Approximate values from a learned model for real and hypothetical materials.

At the ML-r2SCAN meta-GGA level, the (001) facet of LaTeCl (Pmmn) shows an ionisation energy of 6.00 eV.

At the ML-r2SCAN meta-GGA level, the (001) facet of KBC₂O₆ (C2) shows an ionisation energy of 5.83 eV.

At the ML-r2SCAN meta-GGA level, the (102) facet of KCsCe₂O₅ (I4/mcm) shows an ionisation energy of 4.01 eV.

At the ML-r2SCAN meta-GGA level, the (0001) facet of CaTiO₃ (R3̄) shows an ionisation energy of 3.99 eV.

According to ML-r2SCAN+rVV10, the (110) facet of GaSb (F4̄3m) has an ionisation energy of 4.68 eV.

According to ML-r2SCAN+rVV10, the (101) surface of BaMnS2 (Pnma) has an ionisation energy of 4.23 eV.

According to ML-r2SCAN meta-GGA, the (201̄) facet of BaLaAlO₄ (P1) has an ionisation energy of 4.46 eV.

At the ML-r2SCAN+rVV10 level, the (001) facet of BaCdTe₂ (C2/m) shows an ionisation energy of 5.26 eV.

At the ML-r2SCAN meta-GGA level, the (101̄) facet of ThB₄O₈ (C2/c) shows an ionisation energy of 7.09 eV.

At the ML-r2SCAN meta-GGA level, the (001) surface of Cs2Be3GeP4 (Ibam) shows an ionisation energy of 1.21 eV.

According to ML-r2SCAN meta-GGA, the (103) surface of La2CuO4 (I4/mmm) has an ionisation energy of 5.21 eV.

At the ML-r2SCAN+U level, the (110) facet of Ni(BF₄)F (I4̄) shows an ionisation energy of 9.61 eV.

According to ML-r2SCAN+rVV10, the (01-12) surface of GeAl2Sb4I8 (P-3m1) has an ionisation energy of 5.22 eV.

According to ML-r2SCAN meta-GGA, the (103) facet of Ca₂SbAlO₅ (Pnma) has an ionisation energy of 4.84 eV.

At the ML-r2SCAN meta-GGA level, the (1̄11) facet of AsTeS₂ (P1) shows an ionisation energy of 5.48 eV.

At the ML-r2SCAN meta-GGA level, the (010) surface of SrLa2O4 (Pbcn) shows an ionisation energy of 4.18 eV.